Machine-learning estimates, not calculations

ML-HSE06 run on ferroelectric orthorhombic hafnium(IV) oxide, scandium–nitrogen complex (Sc(Hf)–N(i)) finished: association energy (Fermi level at the host's own trapped hole's level, energy released on pairing) = 0.15 eV